ML-DFT-r2SCAN gives amorphous Si84Ba16 oxynitride with 71% N (remark: a learned potential made the glass) a static dielectric constant ε0 of 9.3.

ML-DFT-r2SCAN gives amorphous La0.84Al0.16O0.879N0.414 (remark: a learned potential made the glass) a static dielectric constant ε0 of 26.9.

ML-DFT-r2SCAN gives amorphous (In2O3)0.505(Ga2O3)0.364(ZrO2)0.131 (remark: a learned potential made the glass) a static dielectric constant ε0 of 15.0.

ML-DFT-r2SCAN gives amorphous In54La21Mo16Al9 oxide (remark: a learned potential made the glass) a static dielectric constant ε0 of 18.1.

ML-DFT-r2SCAN gives amorphous Ca55Mg40Ga5 oxide (remark: a learned potential made the glass) a static dielectric constant ε0 of 12.5.

ML-DFT-r2SCAN predicts that amorphous (La2O3)0.39(HfO2)0.529(Ta2O5)0.081 (remark: a learned potential made the glass) has a static dielectric constant ε0 of 22.6.

ML-DFT-r2SCAN predicts that amorphous (WO3)0.71(ZrO2)0.18(BaO)0.11 (remark: a learned potential made the glass) has a static dielectric constant ε0 of 11.4.

ML-DFT-r2SCAN gives amorphous Ge42Mo26Ti26Si6 oxide (remark: a learned potential made the glass) a static dielectric constant ε0 of 9.5.